Learned estimates of DFT results for real and hypothetical materials.

Within ML-r2SCAN+D4, a (10-11) slab of rhombohedral LiSbS2 in R-3, rhombohedral is found to have a VBM depth below vacuum of 5.42 eV. Within ML-r2SCAN+rVV10, a (001) slab of tetragonal intermetallic SmGa4 in I4/mmm, tetragonal is found to have a surface energy γ of 0.95 J/m2.